- amorphous Ta0.7Ho0.3O2.2 on GaN: ML-r²SCAN with hybrid band edges (remark: a learned potential made the glass; this method failed a lab check; 4f levels left out) conduction band offset ΔE_c (positive if lower in GaN) 1.50 eV
- amorphous Ga2Zr2O7 on SiGe: ML-r²SCAN with hybrid band edges (remark: a learned potential made the glass; this method failed a lab check) conduction band offset ΔE_c (positive if lower in SiGe) 1.16 eV
- a-Ga0.5Ti0.5O1.5N0.17/1L MoS2 gate stack: ML-r²SCAN with hybrid band edges (remark: a learned potential made the glass; this method failed a lab check) conduction band offset ΔE_c (positive if lower in MoS2) 0.91 eV
- a-Ta0.9Al0.1O1.75N0.44/4H-SiC gate stack: ML-r²SCAN with hybrid band edges (remark: a learned potential made the glass; this method failed a lab check) conduction band offset ΔE_c (positive if lower in 4H-SiC) -0.08 eV
- a-GaSmO3/4H-SiC gate stack: ML-r²SCAN with hybrid band edges (remark: a learned potential made the glass; this method failed a lab check; 4f levels left out) conduction band offset ΔE_c (positive if lower in 4H-SiC) -0.23 eV
- a-Sc0.9B0.1O1.5/SiGe gate stack: ML-r²SCAN with hybrid band edges (remark: a learned potential made the glass; this method failed a lab check) conduction band offset ΔE_c (positive if lower in SiGe) 2.15 eV
- a-Ti0.6Sn0.4O2/GaAs gate stack: ML-r²SCAN with hybrid band edges (remark: a learned potential made the glass; this method failed a lab check) conduction band offset ΔE_c (positive if lower in GaAs) 0.44 eV
- a-Y2O3/InSb gate stack: ML-r²SCAN with hybrid band edges (remark: a learned potential made the glass; this method failed a lab check) conduction band offset ΔE_c (positive if lower in InSb) 2.93 eV
- a-Be2La2O5/GaN gate stack: ML-r²SCAN with hybrid band edges (remark: a learned potential made the glass; this method failed a lab check) conduction band offset ΔE_c (positive if lower in GaN) 1.91 eV
- a-Hf0.9Ga0.1O1.95/4H-SiC gate stack: ML-r²SCAN with hybrid band edges (remark: a learned potential made the glass; this method failed a lab check) conduction band offset ΔE_c (positive if lower in 4H-SiC) 0.83 eV
- amorphous Ta0.9Er0.1O2.4 on monolayer WSe2: ML-r²SCAN with hybrid band edges (remark: a learned potential made the glass; this method failed a lab check; 4f levels left out) conduction band offset ΔE_c (positive if lower in WSe2) 0.38 eV
- a-Y0.6Ta0.4O1.9/1L MoS2 gate stack: ML-r²SCAN with hybrid band edges (remark: a learned potential made the glass; this method failed a lab check) conduction band offset ΔE_c (positive if lower in MoS2) 2.57 eV